These calculated values have been blurred a little, so none is exact

When a complex of an yttrium atom occupying a hafnium site and a vacant oxygen site in o-HfO2 (Pca21) is calculated with approximate HSE06 (remark: the host may rearrange around Y_Hf(+1)), the binding energy (positive if they attract) (Fermi level at the host's own trapped hole's level) is -0.1 eV.

When a F_O substitution paired with hafnium replacing a silicon atom in low quartz (SiO2) is calculated with approximate HSE06 (remark: the host may rearrange around F_O(0)), the neutral binding energy is 0.11 eV.

When C on O's site next to F on O's site in α-Al2O3 is calculated with approximate HSE06 (remark: C_O–F_O(+4) may not be converged), the energy of the +4/+3 transition above the valence band top is 2 eV.

When a complex of a fluorine atom occupying a nitrogen site and manganese at a gallium site in wurtzite GaN is calculated with approximate HSE06, the +1/-1 thermodynamic level below the CBM is 0.11 eV.

When Al on Zr's site next to interstitial H in monoclinic ZrO2 is calculated with approximate HSE06, the neutral complex dissociation energy is 4.87 eV.